Approximate values from a learned model for materials that may not exist (not simulated directly)

With ML-DFT (r2SCAN), we obtain for strontium magnesium pyrophosphate (SrMgP2O7) (space group P-1) a vibrational free energy at 600 K of -7 meV/atom.
With ML-DFT (r2SCAN), we obtain for LaPuO4 (space group C2/m) a vibrational free energy at 600 K of -74 meV/atom.
With ML-r2SCAN+rVV10, we obtain for K2MgGeS4 (space group Fddd) a vibrational free energy at 600 K of -151 meV/atom.
Calculations on BiGaO3 (space group Pnma) with ML-DFT (r2SCAN) yield a vibrational free energy at 600 K of -83 meV/atom.